{"formula": "a-AlGaO3/Ge heterojunction", "xc": "ML-r²SCAN with hybrid band edges", "remark": "a learned potential made the glass; this method failed a lab check", "CBO (barrier for electrons) [eV]": 1.3}
{"formula": "amorphous Hf0.6Zr0.4O2 on GaAs", "xc": "ML-r²SCAN with hybrid band edges", "remark": "a learned potential made the glass; this method failed a lab check", "CBO (barrier for electrons) [eV]": 1.8}
{"formula": "amorphous Mg0.7B0.3Se1.15 on 4H-SiC", "xc": "ML-r²SCAN with hybrid band edges", "remark": "a learned potential made the glass; this method failed a lab check", "CBO (barrier for electrons) [eV]": 0.6}
{"formula": "a-Al0.5In0.5O1.09N0.27/Ge heterojunction", "xc": "ML-r²SCAN with hybrid band edges", "remark": "a learned potential made the glass; this method failed a lab check", "CBO (barrier for electrons) [eV]": 0.2}
{"formula": "a-Zr0.6P0.4O2.2/GaN heterojunction", "xc": "ML-r²SCAN with hybrid band edges", "remark": "a learned potential made the glass; this method failed a lab check", "CBO (barrier for electrons) [eV]": 2.5}
{"formula": "a-Sc0.7Al0.3O1.5/4H-SiC heterojunction", "xc": "ML-r²SCAN with hybrid band edges", "remark": "a learned potential made the glass; this method failed a lab check", "CBO (barrier for electrons) [eV]": 0.9}
{"formula": "a-Al2Ga2O5/single-layer MoTe2 heterojunction", "xc": "ML-r²SCAN with hybrid band edges", "remark": "a learned potential made the glass; this method failed a lab check", "CBO (barrier for electrons) [eV]": 0.4}
{"formula": "a-Dy0.6Hf0.4O1.7/GaN heterojunction", "xc": "ML-r²SCAN with hybrid band edges", "remark": "a learned potential made the glass; this method failed a lab check; 4f levels left out", "CBO (barrier for electrons) [eV]": 1.6}
{"formula": "amorphous La0.8Hf0.2O1.37N0.15 on GaN", "xc": "ML-r²SCAN with hybrid band edges", "remark": "a learned potential made the glass; this method failed a lab check", "CBO (barrier for electrons) [eV]": 1.5}
{"formula": "amorphous Be0.8Hf0.2O1.2 on monolayer WS2", "xc": "ML-r²SCAN with hybrid band edges", "remark": "a learned potential made the glass; this method failed a lab check", "CBO (barrier for electrons) [eV]": 2.9}
{"formula": "a-Sn0.6Nb0.4O2.2/4H-SiC heterojunction", "xc": "ML-r²SCAN with hybrid band edges", "remark": "a learned potential made the glass; this method failed a lab check", "CBO (barrier for electrons) [eV]": -0.8}
{"formula": "a-Sn0.8Al0.2O1.9/4H-SiC heterojunction", "xc": "ML-r²SCAN with hybrid band edges", "remark": "a learned potential made the glass; this method failed a lab check", "CBO (barrier for electrons) [eV]": -1.8}
{"formula": "amorphous B0.7Si0.3Te1N0.43 on Si", "xc": "ML-r²SCAN with hybrid band edges", "remark": "a learned potential made the glass; this method failed a lab check", "CBO (barrier for electrons) [eV]": 1.3}
{"formula": "a-Ge0.9Be0.1O1.9/Si heterojunction", "xc": "ML-r²SCAN with hybrid band edges", "remark": "a learned potential made the glass; this method failed a lab check", "CBO (barrier for electrons) [eV]": 0.7}
{"formula": "amorphous ScTaO4 on Ge", "xc": "ML-r²SCAN with hybrid band edges", "remark": "a learned potential made the glass; this method failed a lab check", "CBO (barrier for electrons) [eV]": 2.2}
{"formula": "a-Dy0.8B0.2O1.5/4H-SiC heterojunction", "xc": "ML-r²SCAN with hybrid band edges", "remark": "a learned potential made the glass; this method failed a lab check; 4f levels left out", "CBO (barrier for electrons) [eV]": 0.4}
{"formula": "a-Tm0.6Ca0.4O1.3/4H-SiC heterojunction", "xc": "ML-r²SCAN with hybrid band edges", "remark": "a learned potential made the glass; this method failed a lab check; 4f levels left out", "CBO (barrier for electrons) [eV]": -0.2}
{"formula": "a-Ta2Zr2O9/4H-SiC heterojunction", "xc": "ML-r²SCAN with hybrid band edges", "remark": "a learned potential made the glass; this method failed a lab check", "CBO (barrier for electrons) [eV]": 0.3}
{"formula": "a-TiO1.71N0.19/InGaAs2 heterojunction", "xc": "ML-r²SCAN with hybrid band edges", "remark": "a learned potential made the glass; this method failed a lab check", "CBO (barrier for electrons) [eV]": 1.2}
{"formula": "a-SnO2/4H-SiC heterojunction", "xc": "ML-r²SCAN with hybrid band edges", "remark": "a learned potential made the glass; this method failed a lab check", "CBO (barrier for electrons) [eV]": -1.8}
{"formula": "a-Al0.7Ta0.3S1.8/4H-SiC heterojunction", "xc": "ML-r²SCAN with hybrid band edges", "remark": "a learned potential made the glass; this method failed a lab check", "CBO (barrier for electrons) [eV]": 0.5}
{"formula": "a-Hf0.8Pr0.2O1.16N0.5/single-layer WS2 heterojunction", "xc": "ML-r²SCAN with hybrid band edges", "remark": "a learned potential made the glass; this method failed a lab check; 4f levels left out", "CBO (barrier for electrons) [eV]": 2.1}
{"formula": "a-La0.7Si0.3O1.65/InGaAs2 heterojunction", "xc": "ML-r²SCAN with hybrid band edges", "remark": "a learned potential made the glass; this method failed a lab check", "CBO (barrier for electrons) [eV]": 3.3}
{"formula": "a-BaSiO3/4H-SiC heterojunction", "xc": "ML-r²SCAN with hybrid band edges", "remark": "a learned potential made the glass; this method failed a lab check", "CBO (barrier for electrons) [eV]": 1.4}